Surrogate-model predictions

Compound  Case  Theory  Remark  Result
alpha-quartz SiO2  single Zn atom replacing Si in the first coordination shell of one C atom in place of a host O atom  estimated HSE06  shallow levels aren't counted  ε(0/-1) referenced to the valence band edge 4.32 eV
zinc-blende SiGe  complex of N in place of one Ge atom and substitutional Sn on the Ge sublattice, an ordered alloy  ML-HSE06  shallow levels aren't counted  0/-1 thermodynamic level (from VBM) 0.73 eV